Estimated by a model fitted to DFT

ML-predicted HSE06 gives a single K interstitial as a nearest neighbour of the Cu-on-Si substitution in α-quartz SiO2 (P3221) (remark: shallow levels aren't counted) a transition level above valence band (0/-1) of 2.57 eV.
ML-predicted HSE06 gives Al occupying one La site as a nearest neighbour of the W-on-La substitution in hexagonal La2O3 (remark: shallow levels aren't counted) a transition level above valence band (+1/0) of 4.3 eV.
ML-HSE06 gives a nearest-neighbor pair of an extra, interstitial hydrogen atom and boron substituting for aluminum in corundum (Al2O3) (remark: shallow levels aren't counted) a ε(+1/-1) referenced to the valence band edge of 5.24 eV.
ML-estimated HSE06 predicts that Nb on Al's site next to interstitial vanadium (V, which isn't a vacancy) in wurtzite AlN (P63mc) (remark: shallow levels aren't counted) has a (+/0) defect level above the top of the valence band of 4.09 eV.
estimated HSE06 gives a complex of Ba at a Hf site and an extra, interstitial O atom in monoclinic HfO2 (P21/c) (remark: shallow levels aren't counted) a transition level above valence band (-2/-4) of 2.95 eV.
ML-HSE06 predicts that the Nb_B substitutional defect directly beside the Be_i defect in cubic BN (remark: shallow levels aren't counted) has a (+4/+3) level measured from the valence band maximum of 1.48 eV.
surrogate HSE06 gives the Se_O-H_i pair in rhombohedral LaAlO3 (R-3c) (remark: shallow levels aren't counted) a transition level above valence band (+5/+3) of 0.49 eV.
estimated HSE06 gives Au at a site normally held by Si and one Cl atom in an interstitial position on neighbouring sites in diamond cubic Si (remark: shallow levels aren't counted) a E(+1/0) − E_VBM of 0.28 eV.